Surrogate-model predictions

At the ML-HSE06 level, interstitial As atoms with charge -1 in crystalline InGaZnO4, with Ga and Zn ordered in rows shows a migration barrier of 0.75 eV.

At the ML-estimated HSE06 level, Be on W's site next to Ta on W's site in tungstenite (WS2) in P63/mmc shows a fixed-charge binding energy (q = 0) of 0.5 eV.

According to ML-predicted HSE06, the Cu_i-K_i pair in bixbyite Sc2O3 has a binding energy when E_F lies at mid-gap of -0.04 eV.

According to ML-HSE06, the Be_La-Te_O complex in hexagonal La2O3 has a neutral binding energy of 2.5 eV.

According to estimated r2SCAN, B migration by the vacancy mechanism in ZnO in P63mc (wurtzite, on Zn's site, paired with a vacancy of Zn, charge -1) has a rate-limiting migration barrier of 2.03 eV.

According to surrogate HSE06, the Be_i-N_i pair in wurtzite GaN (remark: shallow levels aren't counted) has a location of ε(+2/+1) above the valence band edge of 0.95 eV.

At the ML-estimated HSE06 level, the La_Si-Mg_Si pair in beta-Si3N4 (remark: shallow levels aren't counted) shows a ε(-1/-2) referenced to the valence band edge of 1.78 eV.

According to surrogate HSE06, substitutional Sn on the Ti sublattice beside C at an O site in tetragonal SrTiO3 (remark: shallow levels aren't counted) has an energy of the 0/-1 transition above the valence band top of 2.7 eV.